Estimates, from a fitted model

For each compound: ML-estimated modulus of compression [gigapascals]; ML-estimated average atomic volume [Å³]
Cs6Ce3Pr4P6O30, 64, 17.14
VCrSe5, 32.2, 21.3
V3Sb7, 80, 20.8
KCl0.65Br0.35, 17.6, 32.6
MgYbSi4N7, 188, 10.79
Y2Pd12As7, 136, 16.40
CoSiCl6, 16.4, 24.0
K6Si5AgAs9, 25.7, 27.7
GdPt0.6Zn1.4, 87, 19.79
K2PtH6 [Fm-3m], 15.9, 14.91
Bi2EuPS7Zn, 39.9, 23.6
CeRu4Mg12, 72, 19.51
BMo1.98Ti0.02, 307, 12.14
NdTaVNb, 101, 20.2
Zr0.1Ta0.9PbSe2 [P-6m2], 59, 24.2
Fe5Ge2, 139, 12.34